Machine-learning estimates, not calculations

| Formula | Method | Remark | Separation work [J/m²] |
|---|---|---|---|
| TaC (100)/LaZn (110) interface | ML-estimated r2SCAN+rVV10 | - | 2.3 |
| Pt$_2$Si (100)/Pd$_2$Si (10-10) interface | ML-estimated r2SCAN+rVV10 | - | 3 |
| Fm-3m Co(100) on Pnma PbBr2(101) | ML-estimated r2SCAN+rVV10 | this method failed a lab check: work of separation | 1 |
| Ti$_2$GaN (0001)/NbGe$_2$ (0001) interface | ML-estimated r2SCAN+rVV10 | - | 5.5 |
| BiOF (001)/CaCN$_2$ (01-12) interface | ML-estimated r2SCAN+rVV10 | - | 0.7 |
| Rh (110)/CaCrO$_4$ (100) interface | ML-estimated r2SCAN+rVV10 | this method failed a lab check: work of separation | 1.3 |
| AgGaSe$_2$ (101)/ZnTe (110) interface | ML-estimated r2SCAN+rVV10 | - | 0.3 |
| PtGe (001)/BiOBr (001) interface | ML-estimated r2SCAN+rVV10 | this method failed a lab check: work of separation | 0.3 |
| I4/mmm NbGa3(001) on R-3m Y2C(0001) | ML-estimated r2SCAN+rVV10 | - | 2.8 |
| HfB$_2$ (0001)/HfMo$_2$ (111) interface | ML-estimated r2SCAN+rVV10 | - | 7.8 |
| HfB$_2$ (11-20)/Nb$_5$N$_6$ (10-10) interface | ML-estimated r2SCAN+rVV10 | - | 4.1 |
| Pnma NiSi(001) on P63/mmc TlInS2(0001) | ML-estimated r2SCAN+rVV10 | this method failed a lab check: work of separation | 0.6 |